Estimates for ideal, clean interfaces

Be(0001)/BaO-terminated BaSnO3(001) by ML-predicted r2SCAN+rVV10 (remark: this method failed a lab check: a work of adhesion's change between two substrates) -> work of separation W_sep 0.78 J/m²
Fdd2 Y3Ge5(010) on Pnma ZrPtGe(100) by ML-predicted r2SCAN+rVV10 -> work of separation W_sep 2.57 J/m²
tetragonal Pt2Si(100)/cubic Fe(100) interface by ML-predicted r2SCAN+rVV10 -> work of separation W_sep 3.6 J/m²
cubic LiGa(100)/tetragonal WSi2(101) interface by ML-predicted r2SCAN+rVV10 -> work of separation W_sep 1.95 J/m²
Al3Sc(111)/diamond-type C(001) by ML-predicted r2SCAN+rVV10 (remark: this method failed its lab check) -> work of separation W_sep 2.88 J/m²
Pnma SrRuO3(100) on Fm-3m PtIn2(110) by ML-predicted r2SCAN+rVV10 -> work of separation W_sep 1.53 J/m²
Fm-3m Co2FeSi(110) on Fm-3m CaS(100) by ML-predicted r2SCAN+rVV10 (remark: this method failed a lab check: work of separation) -> work of separation W_sep 1.05 J/m²
P4/nmm LaCuOS(102) on P31c Ge3N4(10-10) by ML-predicted r2SCAN+rVV10 -> work of separation W_sep 1.51 J/m²
hexagonal Ru(10-11)/monoclinic Pd5B2(201) interface by ML-predicted r2SCAN+rVV10 -> work of separation W_sep 4.09 J/m²
orthorhombic Au2O3(100)/hexagonal WSe2(0001) interface by ML-predicted r2SCAN+rVV10 -> work of separation W_sep 0.48 J/m²
hexagonal Mg(0001)/cubic TiRe(110) interface by ML-predicted r2SCAN+rVV10 -> work of separation W_sep 2.88 J/m²
cubic PtSn2(111)/cubic ZrB12(111) interface by ML-predicted r2SCAN+rVV10 -> work of separation W_sep 1.76 J/m²
rhombohedral LaCuO3(10-14)/cubic ZnS(110) interface by ML-predicted r2SCAN+rVV10 (remark: this method failed a lab check: work of separation) -> work of separation W_sep 1.21 J/m²
cubic Fe3Si(111)/orthorhombic Ta5B6(010) interface by ML-predicted r2SCAN+rVV10 -> work of separation W_sep 4.86 J/m²
Ir(001)/Ti-terminated Ti3SiC2(0001) by ML-predicted r2SCAN+rVV10 (remark: this method has passed no lab check, and failed one on pairs that react) -> work of separation W_sep 6.81 J/m²
orthorhombic TaB(111)/tetragonal Gd2BiO2(001) interface by ML-predicted r2SCAN+rVV10 -> work of separation W_sep 2.69 J/m²